Estimates from a network trained on simulations for materials that may not exist (not first-principles results)

| compound | method | interface energy per unit area [J/m^2] |
|---|---|---|
| Be5Au on AlN(000-1) | ML-r2SCAN | 1.13 |
| interface between TaRh₃ and ZnO(0001̄) | ML-r2SCAN | 1.18 |
| interface between IrSn₂ and AlGaAs₂(110) | ML-r2SCAN | 0.95 |
| interface between PtGa₂ and AlN(0001̄) | ML-r2SCAN | 1.88 |
| interface between ErGa₃ and Si(001), with Ir segregated at the interface | ML-r2SCAN | 0.29 |
| interface between ZrGe and AlN(0001̄) | ML-r2SCAN | 2.26 |
| Cr3Si on GaAs(001) | ML-r2SCAN | 2.12 |
| interface between RuZn₃ and GaN(0001̄) | ML-r2SCAN | 1.42 |
| interface between HfGe₂ and InAlAs₂(110) | ML-r2SCAN | 0.62 |
| interface between VZn₃ and Si(111), with Ca segregated at the interface | ML-r2SCAN | 0.48 |
| interface between Zr₂Ag and AlGaN₂(0001) | ML-r2SCAN | -0.43 |
| interface between VRh₃ and InGaAs₂(110) | ML-r2SCAN | 0.56 |
| interface between Mo₂S₃ and 3C-SiC(110) | ML-r2SCAN | 1.96 |
| Sr5Ge3 on c-BN(001) | ML-r2SCAN | 3.65 |
| interface between PtSb and AlGaAs₂(001) | ML-r2SCAN | 0.64 |
| interface between TaCo₂Ga and AlGaN₂(0001) | ML-r2SCAN | 2.33 |